Estimated by a model fitted to DFT

The Na_La-Ti_La pair in hexagonal La2O3 (space group P-3m1) was studied in ML-predicted HSE06, where its stabilization energy of the pair in Na_La(-2) + Ti_La(+1) → Na_La–Ti_La(-1) equals 0.49 eV.